Estimates, from a fitted model

ML-estimated rigidity modulus [GPa]
Mo5GeB2: 139
Mn6InSiC4: 91
Mg1.96Al0.04Ge: 45.4
Al0.8Co6.32W0.792Pd0.088: 96
Gd2MgSi2: 58
V1.72Ti0.1Fe0.08Cr0.07Mn0.03O3: 77
Fe2GeS4 (space group Fd-3m): 35.5
AgPdAsS2: 21.2